Machine-learning estimates for possibly hypothetical materials (not simulated directly).

With ML-r2SCAN+rVV10, we obtain for MnMg$_2$LaP$_3$ in P6$_3$/mmc, No. 194 a density of 3.62 g/cc.
With ML-r2SCAN, we obtain for CuCa$_5$P in P2$_1$/m, No. 11 a density of 2.15 g/cc.